# ML estimates for possibly hypothetical materials (not calculations)

Crystal & Theory & VBO (KCuO2 − Sr2TiO4) [eV] \\
\hline
KCuO2(010) deposited on Sr2TiO4(001) & ML-r2SCAN+rVV10 with HSE06 band edges & -0.8 \\